Surrogate-model predictions

formula & method & remark & interfacial work of separation [J/m2] \\
\hline
Sn (110)/Ru$_{5}$Si$_{3}$ (010) stack & surrogate r²SCAN+rVV10 & - & 2.89 \\
IrSi (010)/RuO$_{2}$ (101) stack & surrogate r²SCAN+rVV10 & - & 2.93 \\
Pb (111)–YAlO$_{3}$ (001) interface & surrogate r²SCAN+rVV10 & this method failed a lab check: a work of adhesion's change between two substrates & 0.53 \\
Mg (0001)/A15 W (100) stack & surrogate r²SCAN+rVV10 & - & 2.87 \\
hexagonal NbN (10$\bar{1}$0)/SrCl$_{2}$ (111) stack & surrogate r²SCAN+rVV10 & this method failed a lab check: work of separation & 0.25 \\
hexagonal Co (0001)/TiGe$_{2}$ (001) stack & surrogate r²SCAN+rVV10 & - & 3.83 \\
Ni (100)/NaHoS$_{2}$ (10$\bar{1}$4) stack & surrogate r²SCAN+rVV10 & this method failed a lab check: work of separation & 1.73 \\
CoAl (110)/Al (111) stack & surrogate r²SCAN+rVV10 & - & 3.12 \\
Pd$_{2}$Ge (10$\bar{1}$0)/TiH$_{2}$ (101) stack & surrogate r²SCAN+rVV10 & - & 2.15 \\
NbIr (101)/La$_{10}$Si$_{8}$O$_{3}$ (10$\bar{1}$0) stack & surrogate r²SCAN+rVV10 & - & 3.13 \\
CoS$_{2}$ (100)/CaHI (001) stack & surrogate r²SCAN+rVV10 & this method failed a lab check: work of separation & 0.35 \\
Li (110)–YVO$_{4}$ (100) interface & surrogate r²SCAN+rVV10 & this method failed a lab check: a work of adhesion's change between two substrates & 1.21 \\
NdZn (111)/NdCd (111) stack & surrogate r²SCAN+rVV10 & - & 2.8 \\
Ag (001)–Co-terminated CoSi (111) interface & surrogate r²SCAN+rVV10 & this method has passed no lab check, and failed one on pairs that react & 2.16 \\
Pnma BaI2(100) on Pca21 CoAsS(010) & surrogate r²SCAN+rVV10 & - & 0.57 \\
Al (110)/CaCN$_{2}$ (11$\bar{2}$0) stack & surrogate r²SCAN+rVV10 & this method failed a lab check: work of separation & 0.68 \\
Fm-3m Cu(111) on P213 FeSi(100) & surrogate r²SCAN+rVV10 & this method failed a lab check: work of separation & 3.57 \\
TbMg (100)/NaCl (100) stack & surrogate r²SCAN+rVV10 & this method failed a lab check: work of separation & 0.85 \\
Ta$_{5}$B$_{6}$ (010)/NiSi$_{2}$ (111) stack & surrogate r²SCAN+rVV10 & - & 3.35 \\
Cd (10$\bar{1}$0)/Bi$_{2}$MoO$_{6}$ (110) stack & surrogate r²SCAN+rVV10 & this method failed a lab check: work of separation & 0.61 \\
Immm V3B4(001) on P63/mmc Mo2GaC(10-12) & surrogate r²SCAN+rVV10 & - & 5.07 \\
Yb (110)/ZrW$_{2}$ (111) stack & surrogate r²SCAN+rVV10 & - & 2.39 \\
NbRu (111)/Dy (10$\bar{1}$0) stack & surrogate r²SCAN+rVV10 & - & 3.79 \\
Cmce KO(010) on C2/m HgCdO2(100) & surrogate r²SCAN+rVV10 & - & 0.75 \\
Zn(0001) on Mo-ended MoB2(0001) (rhombohedral MoB2 structure) & surrogate r²SCAN+rVV10 & this method has passed no lab check, and failed one on pairs that react & 3.31 \\
cubic C (110)/BiO$_{2}$ (111) stack & surrogate r²SCAN+rVV10 & - & 2.84 \\
Ima2 Sr2In2O5(100) on I-4 ZnGa2Te4(100) & surrogate r²SCAN+rVV10 & - & 1 \\
Yb (111)/Ca$_{3}$AsN (110) stack & surrogate r²SCAN+rVV10 & this method failed a lab check: work of separation & 1.07 \\
Ti$_{2}$AlN (0001)/InS (010) stack & surrogate r²SCAN+rVV10 & this method failed a lab check: work of separation & 3.89 \\
Be (0001)–TiC (001) interface & surrogate r²SCAN+rVV10 & this method has passed no lab check, and failed one on pairs that react & 2.52 \\
Li$_{2}$CeP$_{2}$ (0001)/ScNbO$_{4}$ (010) stack & surrogate r²SCAN+rVV10 & - & 0.67 \\
TbHg (110)/VTc (110) stack & surrogate r²SCAN+rVV10 & - & 3.26 \\